crystal, functional, remark, formation energy [eV atom⁻¹]
non-crystalline 94.7SiO₂–4.2Y₂O₃–1.1Ta₂O₅ (mol%), ML-DFT (r2SCAN), a learned potential made the glass, -2.98